Surrogate-model predictions

Crystal, Space group, System, Theory, Remark, Result
c-Si, -, Sb on the Si sublattice with one Mn atom in an interstitial position as its nearest neighbour, ML-HSE06, -, "complex binding energy, Sb_Si(+1) + Mn_i(0) + e⁻ → Sb_Si–Mn_i(0) 0.2 eV"
InGaZnO4, P2/m, "nearest-neighbor pair of a Sn_Ga substitution and niobium substituting for indium, an ordered alloy", ML-predicted HSE06, -, binding energy associated with Nb_In(+2) + Sn_Ga(+1) → Nb_In–Sn_Ga(+3) -0.48 eV
zinc-blende ZnS, -, F_S bound to a nearest-neighbour S vacancy [+1], estimated HSE06, -, hopping barrier for long-range diffusion 2.66 eV
rutile SnO2, -, Ag_Sn-Ge_Sn pair, ML-estimated HSE06, -, binding energy (positive if they attract) (Ag_Sn(0) + Ge_Sn(0) → Ag_Sn–Ge_Sn(0)) 0.43 eV
α-quartz SiO2, -, Zr_Si-Cr_i complex, estimated HSE06, -, binding energy at E_F = the valence band's top 0.41 eV
ZrO2, -, "+3 state of interstitial Al, tetragonal", estimated r2SCAN, -, migration barrier 2.14 eV
GaN, -, "+2 state of Sr interstitial, wurtzite", surrogate HSE06, -, migration energy 1.23 eV
4H-SiC, -, scandium on the silicon site next to a manganese interstitial, estimated HSE06, shallow levels aren't counted, transition level above valence band (+2/+1) 0.58 eV
monoclinic HfO2, P21/c, P at an O site next to a Si atom occupying a Hf site, surrogate HSE06, -, binding energy (positive if they attract) (P_O(-1) + Si_Hf(-2) → P_O–Si_Hf(-3)) 0.36 eV
2H-WSe2, P63/mmc, extra Co atom between lattice sites and S substituting for Se side by side, surrogate HSE06, -, binding energy (positive if they attract) (Fermi level at the conduction band's bottom) 0.01 eV
HfZrO4, Pc, "complex of As in place of one O atom and a N interstitial, an ordered alloy", surrogate HSE06, -, energy released by the reaction As_O(+5) + N_i(+1) → As_O–N_i(+6) 0.76 eV
beta-Si3N4, -, C on N's site next to K on Si's site, ML-predicted HSE06, -, binding energy (positive if they attract) (C_N(-1) + K_Si(-2) → C_N–K_Si(-3)) -0.38 eV
ZrSiO4, I41/amd, one O atom in place of a host Si atom as a nearest neighbour of La substituting for Zr, ML-estimated HSE06, shallow levels aren't counted, +1/0 ionization level above the VBM 1.4 eV
bromellite (BeO), -, Li_Be-Ta_Be complex, ML-predicted HSE06, -, binding energy (positive if they attract) (Fermi level at the valence band's top) 0.82 eV
Nb, -, "Pt_Nb bound to a nearest-neighbour Nb vacancy, bcc", ML-r2SCAN, -, migration enthalpy 1.4 eV
2H-MoS2, -, Mo monovacancy and the Fe_Mo substitutional defect on neighbouring sites, ML-HSE06, shallow levels aren't counted, -2/-3 charge-state transition energy above the VBM 1.42 eV
bixbyite In2O3, -, C_i defect and the S_O substitutional defect on neighbouring sites, ML-estimated HSE06, -, binding energy (positive if they attract) (S_O(0) + C_i(+4) → S_O–C_i(+4)) 0.22 eV
C, Fd-3m, "migration of interstitial Pt, diamond-cubic, charge +2", estimated HSE06, -, migration energy 3.5 eV
h-BN, P63/mmc, complex of aluminum at a boron site and substitutional cadmium on the boron sublattice, estimated HSE06, -, binding energy (positive if they attract) (Fermi level at mid-gap) 0.06 eV
cuprite Cu2O, -, nearest-neighbor pair of a copper vacancy and arsenic in place of one copper atom, ML-estimated HSE06, -, binding energy for all-neutral constituents 1.54 eV
theta-Al2O3, C2/m, complex of a Hf atom occupying an Al site and Zn on the Al site, ML-predicted HSE06, -, fixed-charge binding energy (q = -1) 0.21 eV
wurtzite ZnO, P63mc, Li on Zn's site next to Zr on Zn's site, surrogate HSE06, -, binding energy associated with Li_Zn(-1) + Zr_Zn(+2) → Li_Zn–Zr_Zn(+1) 1.11 eV
monoclinic Ga2O3, -, 1NN complex of the Cu_Ga substitutional defect with a single Cl atom replacing O, ML-predicted HSE06, -, binding energy with pair and constituents neutral 3.65 eV
Sc2O3, -, "interstitially diffusing Ge [-2], bixbyite", estimated HSE06, -, hopping barrier for long-range diffusion 1.48 eV
zinc-blende CdTe, -, interstitial Ca in charge state +2, surrogate r2SCAN, -, migration barrier 1.01 eV
fcc Ag, -, Re_Ag–V_Ag complex, ML-estimated r2SCAN, -, diffusion barrier 1.02 eV
2H-WS2, P63/mmc, calcium replacing a tungsten atom next to lanthanum at a tungsten site, ML-estimated HSE06, -, binding energy (positive if they attract) (Ca_W(0) + La_W(-1) → Ca_W–La_W(-1)) 1.28 eV
wurtzite AlN, P63mc, nearest-neighbor pair of Si substituting for Al and a P_Al substitution, surrogate HSE06, -, binding energy for P_Al(0) + Si_Al(+1) → P_Al–Si_Al(+1) 0.39 eV
Si2N2O, Cmc21, Ba_Si-C_N complex, estimated HSE06, -, neutral-state association energy 1.15 eV
SiGe, F-43m, "vanadium migration by the interstitial mechanism, ordered zinc-blende, charge +1", ML-estimated r²SCAN, -, migration barrier 1.11 eV
ZB InP, -, F_i defect in the first coordination shell of the Nb-on-In substitution, ML-predicted HSE06, shallow levels aren't counted, depth of the 0/-1 level below the CBM 0.09 eV
GaAs, F-43m, "Ba migration by the interstitial mechanism, zinc-blende, charge +2", ML-estimated r2SCAN, -, migration enthalpy 1.31 eV